Surrogate-model predictions

ML-HSE06 predicts that C on O's site next to interstitial O in α-Al2O3 [R-3c] has a stabilization energy of the pair in C_O(-2) + O_i(-2) → C_O–O_i(-4) of -0.45 eV.
ML-estimated HSE06 predicts that substitutional aluminum on the gallium sublattice next to substitutional copper on the gallium sublattice in ZB GaAs has a pair binding energy at total charge -2 of 0 eV.
surrogate HSE06 predicts that the La_Ga-Ga_i pair in wurtzite GaN has a binding energy (positive if they attract) (La_Ga(0) + Ga_i(+1) → La_Ga–Ga_i(+1)) of 0.46 eV.
estimated r2SCAN gives the Ge_Ca-V_Ca pair [0] in CaF2 (fluorite-type) a migration barrier of 2.02 eV.
ML-predicted HSE06 predicts that a nearest-neighbor pair of a Ga_Ge substitution and substitutional Cd on the Ge sublattice in rutile GeO2 [P42/mnm] has an association energy for Cd_Ge(0) + Ga_Ge(-1) → Cd_Ge–Ga_Ge(-1) of 0.28 eV.
estimated r2SCAN predicts that Mn migration by the interstitial mechanism in Si2N2O [Cmc21] (orthorhombic, charge +1) has an activation energy for migration of 0.37 eV.
ML-estimated HSE06 gives the Fe_Hf-Y_Hf complex in monoclinic HfO2 [P21/c] a binding energy (positive if they attract) (Fe_Hf(+1) + Y_Hf(+1) → Fe_Hf–Y_Hf(+2)) of 0.29 eV.
surrogate HSE06 predicts that a Zr vacancy beside a P_O substitution in monoclinic ZrO2 has an energy gain upon P_O(+5) + v_Zr(-2) → P_O–v_Zr(+3) of 7.89 eV.
ML-HSE06 gives Ag occupying one Si site and the Co_i defect side by side in Si-I (remark: shallow levels aren't counted) a transition level above valence band (+1/0) of 0.39 eV.
ML-estimated HSE06 gives As on C's site next to interstitial Fe in cubic diamond (C) (remark: shallow levels aren't counted) a location of ε(+2/+1) above the valence band edge of 2.29 eV.
ML-estimated HSE06 gives the first-neighbour pair formed by H at an interstitial site and As substituting for Ti in rutile TiO2 a reaction energy gain for As_Ti(+1) + H_i(+1) → As_Ti–H_i(+2) of 0.11 eV.
ML-predicted HSE06 predicts that an extra Na atom between lattice sites and K at an interstitial site on neighbouring sites in alpha-quartz SiO2 [P3221] has a complex binding energy for total charge +2 of -0.96 eV.